These notes report only estimates from a machine-learned model of what the named methods would give, not calculations or measurements. Some random noise has been added.

Modelling the interface between Na(110) and ZrO2(111) (baddeleyite structure) containing F at 1.50 monolayer coverage (remark: not checked against measurements) with ML-r2SCAN, one finds that the relaxed separation energy per unit area is 1.0 J m⁻².
ML-r2SCAN segregation energy per atom (most stable interface position minus a position inside the semiconductor) for the Nb_i defect at the boundary between Si(100) and a film of Zr0.6Tm0.4O1.54N0.17 (remark: an idealized interface; a learned potential made the glass): -8.2 eV.
The ML-HSE06 value of the E_bind (neutral defects, isolated defects minus complex) for Cd on Hf's site next to interstitial Pd in monoclinic HfO2 (P21/c) is 5.4 eV.
Density functional theory with ML-r2SCAN puts the segregation energy (dopant energy at the best interface site minus that inside the semiconductor) for a single vanadium interstitial at the interface between Tl (hcp) and Si(100) (remark: an idealized interface) at -0.4 eV.
We consider a B–Au defect pair (B_Si–Au_Ge) in zinc-blende SiGe (#216, ordered mixed crystal), for which the ML-HSE06 association energy (isolated defects minus complex) for neutral pair from neutral constituents is 0.05 eV.
For the pairing energy (positive = bound) for neutral pair from neutral constituents of a pair made of gallium at a substitutional site and a scandium interstitial (Ga_Si–Sc_i) in diamond cubic Si (Fd-3m, No. 227), ML-HSE06 yields 1.74 eV.
ML-r2SCAN | P occupying one Ge site at the buried interface of TiZrO4-covered Ge(100) (remark: an idealized interface; a learned potential made the glass) | interfacial dopant segregation energy | -0.7 eV
